# Approximate values from a learned model for possibly hypothetical materials (not calculations)

## rubidium lithium cadmium sulfide RbLiCd3S4 [#8]
ML-r²SCAN results
largest longitudinal piezoelectric charge coefficient: 11 pC/N

## CaBaMnSnO6 [P1]
ML-r2SCAN+U and HSE06 results
largest longitudinal piezoelectric charge coefficient: 2 pC/N

## CoSi3P3 [P21]
ML-r2SCAN+rVV10 and r2SCAN results
largest longitudinal piezoelectric charge coefficient: 0 pC/N

## magnesium titanium tin oxide MgTi2SnO6 [#38]
ML-r²SCAN results
largest longitudinal piezoelectric charge coefficient: 25 pC/N

## AgHg2AlTe4 [I-42m]
ML-r2SCAN+rVV10 and r2SCAN results
largest longitudinal piezoelectric charge coefficient: 5 pC/N

## Sb2Te2S [R3m]
ML-r2SCAN+rVV10 and r2SCAN results
largest longitudinal piezoelectric charge coefficient: 46 pC/N

## Ca2CuSi2O7 [P-421m]
ML-r2SCAN and HSE06 results
largest longitudinal piezoelectric charge coefficient: 2 pC/N

## CrSrSeO6 [#5]
ML-r2SCAN and HSE06 results
largest longitudinal piezoelectric charge coefficient: 9 pC/N

## In3CaSr2B3O12 [#37]
ML-r²SCAN results
largest longitudinal piezoelectric charge coefficient: 4 pC/N

## WPoSeS3 [P-6m2]
ML-r2SCAN+rVV10 and r2SCAN results
largest longitudinal piezoelectric charge coefficient: 1 pC/N

## Al3Si2P3 [R3m]
ML-r²SCAN results
largest longitudinal piezoelectric charge coefficient: 0 pC/N

## indium gallium nitride InGa2N3 [#9]
ML-r²SCAN results
largest longitudinal piezoelectric charge coefficient: 3 pC/N

## BeFeSi4O10 [P21212]
ML-r2SCAN+U and HSE06 results
largest longitudinal piezoelectric charge coefficient: 1 pC/N

## Ti2O2Cl3 [Cc]
ML-r2SCAN+U and HSE06 results
largest longitudinal piezoelectric charge coefficient: 7 pC/N

## CuVTlNaTe2S2 [#1]
ML-r²SCAN results
largest longitudinal piezoelectric charge coefficient: 19 pC/N

## strontium tin selenide Sr14Sn3Se12 [#146]
ML-r2SCAN+rVV10 and r2SCAN results
largest longitudinal piezoelectric charge coefficient: 6 pC/N